ML estimates for materials that may not exist

We ran ML-r²SCAN on the interface between Rh3Be and a-HfO2, with 4.5 O/nm² at the interface (remark: a learned potential made the glass; this method failed a lab check) and found that its effective work function is 5.01 eV.
When the Fe-Co-Al compound Fe4CoAl3 [P21/m] is calculated with ML-r²SCAN, the energy of formation is -0.23 eV/atom.
When Bi2RaBaBr2O4 [P-1] is calculated with ML-r2SCAN+rVV10, the shear modulus is 14.6 GPa.
We ran ML-HSE06 on Cl on O's site in Ba2Y2O5 [C2/m] (remark: further charges may be stable) and found that its transition level above valence band (+1/0) is 4.33 eV.
We ran ML-r2SCAN+rVV10 with HSE06 band edges on Pd3Sn(111) deposited on tetragonal HfO2(101) (remark: this method failed a lab check) and found that its electron barrier is 2.75 eV.
When ZnAl2Y6Te10S3 [P21] is calculated with ML-r2SCAN+rVV10, the mean electron mass is 0.78 m_e.
When P63/mmc Ti3Al(10-10) on Fd-3m Ge(110) is calculated with ML-r2SCAN+rVV10 (remark: this method failed a lab check), the work of separation is 3.09 J/m².
When ordered Hg0.5Zn0.5Se [I-42d] is calculated with ML-HSE06+D3, the energy of formation is -0.53 eV/atom.
We ran ML-r2SCAN+rVV10 on Ta3N5(110) on top of BaNiO3(10-10) (remark: this method failed a lab check) and found that its work of separation is 1.19 J/m².
When amorphous Si9Se81Te10 is calculated with ML-r2SCAN+D3 (remark: a learned potential made the glass), the formation energy is -0.03 eV/atom.
We ran ML-r²SCAN on RbBa2BiF8 [I-4m2] and found that its mean electron mass is 2.49 m_e.
We ran ML-r²SCAN on strontium tin indium oxide (SrSnIn2O6) [R3] and found that its mean electron mass is 0.273 m_e.
We ran ML-DD-r2SCANH with spin-orbit coupling on potassium aluminum tin antimonide (KAlSnSb2) [Pbca] and found that its predicted band gap is 1.08 eV.
When Fe(110) in contact with corundum-type In2O3(01−12) is calculated with ML-r2SCAN+rVV10 with HSE06 band edges, the electron barrier is -0.47 eV.
When La0.65Ga0.35O1.5 glass is calculated with ML-r²SCAN (remark: a learned potential made the glass), the static dielectric constant is 21.0.
When Ge/InAlP (In fraction 0.0625) on In0.3125Al0.6875P(001) is calculated with ML-HSE06 + SOC (remark: this method failed a lab check), the electron barrier from the first layer into the second is -0.39 eV.
When W4Co15 [Pmm2] is calculated with ML-r²SCAN, the plasma frequency is 2.56 eV.
We ran ML-r2SCAN and HSE06 on Ba4Ge3O10 [P2/c] and found that its electronic permittivity is 3.06.
When largely disordered IrLu on amorphous HfO2 with 4.5 O/nm² between them is calculated with ML-r²SCAN (remark: a learned potential made the glass; this method failed a lab check), the effective work function is 3.77 eV.
When NaSmV2O7 [C2] is calculated with ML-HSE06 (remark: 4f levels left out), the predicted band gap is 4.86 eV.
When a neutral silver vacancy in Ag-Au-Al compound AgAu9Al2 [P4/mmm] (Ag-rich limit) is calculated with ML-r²SCAN, the defect formation energy is 0.32 eV.
When P-31m Ta2N(10-10) on Pm-3m PbTiO3(100) is calculated with ML-r2SCAN+rVV10 with HSE06 band edges (remark: this method failed a lab check), the electron barrier is 0.20 eV.
When Y4InS3 [Pm-3m] is calculated with ML-r2SCAN+rVV10, the plasma frequency is 3.47 eV.
We ran ML-r2SCAN+rVV10 on the InSiTe3 bilayer (remark: this method failed a lab check) and found that its work of separation is 0.260 J/m².